Estimates from a network trained on simulations for materials that may not exist (not calculations)

With ML-DFT (r2SCAN), we obtain for orthorhombic AlSi3C3N(010) (space group Pmm2) a surface energy per unit area of 2.72 J m⁻².

With ML-DFT (PBEsol), we obtain for orthorhombic Y2Mn3Ge5(100) (space group Ibam) a surface energy per unit area of 1.39 J m⁻².